tetragonal YPtAl6 (space group P4/mmm), (211) surface; ML-DFT-r2SCAN; work function: 4.26 eV
tetragonal YIn3S6 (space group I41/amd), (001) surface; ML-DFT-r2SCAN; ionization potential: 6.24 eV
monoclinic Ce2Zn5Ge4 (space group C2/m), (001) surface; ML-DFT-r2SCAN; surface energy: 0.80 J/m²
monolayer PtSe2 on As(01-12); ML-r2SCAN+rVV10 with HSE06 band edges (remark: this method failed a lab check); electron barrier: 0.56 eV
glassy S50Sb2Si10Te38; ML-r2SCAN+D3 (remark: a learned potential made the glass); formation energy: -0.17 eV/atom
monoclinic C5H5O2N3 (space group P21/m); ML-DFT-HSE06; estimated band gap: 3.94 eV
orthorhombic La2TiO5, Cl substituting for Ti; ML-DD-RSH-CAM (remark: further charges may be stable); transition level above valence band (0/-1): 3.05 eV
orthorhombic PtCoTi (space group Fmmm), (301) surface; ML-DFT-r2SCAN; work function: 4.54 eV